Rough figures, taken from calculations and perturbed at random

{"formula": "monoclinic ZrO2", "case": "F on O's site next to Y on Zr's site", "xc": "approximate HSE06", "association energy for F_O(+1) + Y_Zr(-1) → F_O–Y_Zr(0) [eV]": 0.89}
{"formula": "c-Si", "case": "Sb_Si-Se_Si complex", "xc": "approximate HSE06", "Fermi-level-dependent binding energy at the valence band's top [eV]": -0.69}
{"formula": "zinc-blende GaAs", "sg": "F-43m", "case": "1NN complex of a single Zn atom replacing Ga with In on the Ga sublattice", "xc": "approximate HSE06", "binding energy (positive if they attract) (between neutral defects) [eV]": 0.13}
{"formula": "bixbyite In2O3", "case": "one F atom in place of a host O atom next to one Mg atom in place of a host In atom", "xc": "approximate HSE06", "binding energy for F_O(+1) + Mg_In(-1) → F_O–Mg_In(0) [eV]": 0.65}
{"formula": "beta-Ga2O3", "sg": "C2/m", "case": "Hf on Ga's site next to a vacancy of Ga", "xc": "approximate HSE06", "remark": "Hf_Ga–v_Ga can rearrange into a lower defect; v_Ga can rearrange into a lower defect", "binding energy (positive if they attract) (Hf_Ga(+1) + v_Ga(-3) → Hf_Ga–v_Ga(-2)) [eV]": 1.64}
{"formula": "zincite (ZnO)", "case": "complex of F replacing an O atom and Sn on the Zn site", "xc": "approximate HSE06", "binding energy (Fermi level at the conduction band's bottom) [eV]": 0.9}
{"formula": "low quartz (SiO2)", "case": "one H atom in an interstitial position and Ga substituting for Si side by side", "xc": "approximate HSE06", "binding energy of the complex formed via Ga_Si(-1) + H_i(-1) → Ga_Si–H_i(-2) [eV]": -1.09}
{"formula": "monoclinic HfO2", "case": "1NN complex of Lu on the Hf sublattice with Ca occupying one Hf site", "xc": "approximate HSE06", "remark": "the host may rearrange around Ca_Hf–Lu_Hf(0); the host may rearrange around Ca_Hf(0)", "binding energy (positive if they attract) (between neutral defects) [eV]": 0.07}
{"formula": "HfZrO4", "sg": "Pc", "case": "C at a site normally held by O and Al on the Hf sublattice side by side, an ordered alloy", "xc": "approximate HSE06", "pair binding energy at total charge -3 [eV]": -0.59}
{"formula": "4H-SiC", "sg": "P63mc", "case": "P on C's site next to S on C's site", "xc": "approximate HSE06", "association energy for P_C(+1) + S_C(+2) → P_C–S_C(+3) [eV]": -0.82}
{"formula": "wurtzite GaN", "case": "Cd_Ga-Mn_Ga pair", "xc": "approximate HSE06", "binding energy (positive if they attract) (between neutral defects) [eV]": 1.15}
{"formula": "α-Al2O3", "case": "carbon on the oxygen site paired with carbon on the oxygen site", "xc": "approximate HSE06", "remark": "a level of C_O–C_O may be missing", "binding energy for C_O(0) + C_O(0) → C_O–C_O(0) [eV]": 3.73}
{"formula": "rutile TiO2", "case": "first-neighbour pair formed by the F_O substitutional defect and F substituting for O", "xc": "approximate HSE06", "remark": "sensitive to the host's soft mode", "complex binding energy, F_O(+1) + F_O(+1) → F_O–F_O(+2) [eV]": 0.03}
{"formula": "rutile SnO2", "sg": "P42/mnm", "case": "empty O lattice site adjacent to In at a site normally held by Sn", "xc": "approximate HSE06", "binding energy of the neutral pair [eV]": 2.45}
{"formula": "wurtzite AlN", "sg": "P63mc", "case": "complex of substitutional Zr on the Al site and the Zr-on-Al substitution at nearest-neighbour separation", "xc": "approximate HSE06", "binding energy of the neutral pair [eV]": 0.9}
{"formula": "zinc-blende InP", "case": "nearest-neighbour configuration of N at a site normally held by P and the Mg_In substitutional defect", "xc": "approximate HSE06", "binding energy (positive if they attract) (between neutral defects) [eV]": 0.67}
{"formula": "hexagonal La2O3", "case": "H interstitial directly beside one N atom in place of a host O atom", "xc": "approximate HSE06", "remark": "the host may rearrange around N_O–H_i(+2); the host may rearrange around N_O(+1)", "stabilization energy of the pair in N_O(+1) + H_i(+1) → N_O–H_i(+2) [eV]": 0.55}
{"formula": "tetragonal SrTiO3", "case": "one Sc atom in place of a host Ti atom directly beside a single Sc atom replacing Ti", "xc": "approximate HSE06", "remark": "sensitive to the host's soft mode; the perfect host can distort, which the reference lacks", "binding energy with the Fermi level at the host's own trapped hole's level [eV]": 0.47}
{"formula": "InGaZnO4", "sg": "P2/m", "case": "nearest-neighbor pair of a vacancy on the Zn site and a vacancy on the O site, an ordered alloy", "xc": "approximate HSE06", "remark": "the host may rearrange around v_Zn(0)", "E_B (neutral) [eV]": 4.53}
{"formula": "hafnon, HfSiO4", "case": "complex of one N atom in place of a host O atom and the La_Hf substitutional defect at nearest-neighbour separation", "xc": "approximate HSE06", "binding energy (positive if they attract) (Fermi level at the conduction band's bottom) [eV]": -0.49}